Approximate values from a learned model for materials that may not exist (not simulated directly):

We ran ML-r2SCAN on tetragonal Zr5VAu2 (No. 115) and found that its solar absorptivity of the opaque material is 37.0 %.

When monoclinic La7IrCa4 (No. 8) is calculated with ML-r2SCAN, the interconnect figure of merit ρλ is 42.3 ×10⁻¹⁶ Ω m².

When Ca2PtAu3Ge4 (P-4m2) is calculated with ML-r2SCAN, the ε2 at 0.75 eV excluding the intraband (Drude) term is 42.4.

When K4Co3F10 (Cmce) is calculated with ML-HSE06, the magnetisation μ0M is 0.003 T.